Output of a DFT surrogate for possibly hypothetical materials (not calculations):

ML-r2SCAN meta-GGA run on tetragonal KSb2Pd7Au4 (space group I-4m2) finished: elastic shear modulus = 29 GPa
ML-r2SCAN meta-GGA run on monoclinic Nd2BaMnO6 (neodymium barium manganese oxide) (space group P2_1/c) (remark: 4f levels left out) finished: estimated band gap = 2.4 eV
ML-r2SCAN meta-GGA run on melt-quenched amorphous Si0.77La0.12Zr0.11Ox (remark: a learned potential made the glass) finished: formation energy per atom = -3.1 eV atom⁻¹
ML-r2SCAN meta-GGA run on monoclinic Ca2NiC2 (calcium nickel carbide) (space group C2/c) finished: E_form = -0.2 eV atom⁻¹
ML-HSE06+SOC run on Al0.5Ga0.5As0.625P0.375/MgS1−xSex (x = 0.1875) heterostructure grown on Ge(110) (remark: this method failed a lab check) finished: CBO (MgS0.8125Se0.1875 relative to Al0.5Ga0.5As0.625P0.375) = 0.1 eV
ML-r2SCAN with HSE06 band edges run on maricite-type AgMgVO4, F on the O site (remark: further charges may be stable) finished: (+/0) defect level above the top of the valence band = 2.5 eV
ML-HSE06+SOC run on InxAl1−xN (x = 0.0625)/AlxGa1−xN (x = 0.3125) heterostructure grown on In0.0625Al0.6875Ga0.25N(0001) (remark: this method failed a lab check) finished: VBO (In0.0625Al0.9375N relative to Al0.3125Ga0.6875N) = -0.4 eV
ML-r2SCAN meta-GGA run on monoclinic Sc3GaN4 (scandium gallium nitride) (space group Cm) finished: E_form = -1.6 eV atom⁻¹
ML-r2SCAN+rVV10 run on film of Pt3Sn (111) on Ta2Si (101) (remark: this method failed a lab check) finished: interfacial cleavage energy = 4.2 J/m²
ML-r2SCAN with HSE06 band edges run on Rh2Si/GaN (10-10) Schottky contact (remark: this method failed a lab check) finished: electron Schottky barrier = 1.2 eV
ML-r2SCAN+rVV10 run on tetragonal HfSn2O6 (hafnium tin oxide) (space group I4/mmm) finished: elastic shear modulus = 95 GPa
ML-r2SCAN meta-GGA run on rhombohedral HfTa2C (hafnium tantalum carbide) (space group R-3m) finished: unscreened plasma frequency ωp from the r²SCAN functional = 4.2 eV
ML-HSE06 hybrid DFT run on BaGeWO6 (space group P312), V on W's site (remark: further charges may be stable) finished: (0/-) defect level above the top of the valence band = 1.4 eV
ML-r2SCAN+rVV10 with HSE06 band edges run on monolayer BiOI on Mg(10-10) (remark: this method failed a lab check) finished: electron Schottky barrier = -0.7 eV
ML-r2SCAN+rVV10 run on Sr4GeTe5 (space group C2/m) finished: elastic shear modulus = 22 GPa
ML-r2SCAN+rVV10 with HSE06 band edges run on tetragonal CdAs2 (110) covered by tetragonal Nb5Se4 (110) (remark: this method failed a lab check) finished: electron Schottky barrier = 0.3 eV
ML-r2SCAN+rVV10 run on film of W (110) on ScN (001) (remark: this method failed a lab check) finished: interfacial cleavage energy = 2.3 J/m²
ML-r2SCAN meta-GGA run on rhombohedral SrZrN (strontium zirconium nitride) (space group R3m), neutral missing N atom, N-rich finished: ΔEf = 4.2 eV
ML-r2SCAN meta-GGA run on triclinic NaGaOSe (space group P-1) finished: effective mass of electrons = 0.28 m_0
ML-r2SCAN+rVV10 run on film of La (111) on LaAlO3 (10−10) (remark: this method failed a lab check) finished: interfacial cleavage energy = 1.6 J/m²
ML-r2SCAN meta-GGA run on PrRh4Ga (space group P6/mmm) finished: elastic shear modulus = 68 GPa
ML-HSE06 hybrid DFT run on cubic ZrAuIn intermetallic (space group F-43m), Cr on the In site (remark: further charges may be stable) finished: (0/-) defect level above the top of the valence band = 0.4 eV
ML-r2SCAN+rVV10 run on monoclinic CaLa2ZrSe6 (calcium lanthanum zirconium selenide) (space group C2/c) finished: E_form = -2.1 eV atom⁻¹
ML-r2SCAN meta-GGA run on monoclinic Mg2ZrSi4O12 (010) surface (space group P2_1/m), from the bulk band edges finished: IP = 7.6 eV
ML-r2SCAN meta-GGA run on orthorhombic La4CoSn8 intermetallic (space group Pmm2), (010)-oriented surface finished: work function Φ = 3.6 eV
ML-r2SCAN+rVV10 with HSE06 band edges run on orthorhombic Er3GaS6 (erbium gallium sulfide) (space group Pnnm), missing Er atom (remark: further charges may be stable; 4f levels left out) finished: (0/-) defect level above the top of the valence band = 0.6 eV
ML-HSE06 hybrid DFT run on tetragonal Cs3ZnH5 (cesium zinc hydride) (space group I4/mcm) finished: high-frequency dielectric constant = 3.0
ML-r2SCAN meta-GGA run on tetragonal ZrInCoN2 (zirconium indium cobalt nitride) (space group P4/mmm) finished: ħω_p = 2.7 eV
ML-r2SCAN meta-GGA run on tetragonal CaPbW2O8 (calcium lead tungsten oxide) (space group I-4) finished: high-frequency dielectric constant = 4.2
ML-r2SCAN+rVV10 run on orthorhombic HgCdPCl (space group Pmma) (remark: without LO-TO splitting) finished: highest Γ-point phonon frequency = 377 cm^-1
ML-r2SCAN+rVV10 with HSE06 band edges run on monoclinic RbSb2 (rubidium antimonide) (space group C2/m), native Rb interstitial (remark: further charges may be stable) finished: (0/-) defect level above the top of the valence band = 0.8 eV
ML-HSE06 on a learned potential's paths run on monoclinic GaV3O9 (gallium vanadium oxide) (space group P2_1/m), interstitial Ga diffusion, ion charge: 3, path: the easiest finished: barrier height for migration = 1.2 eV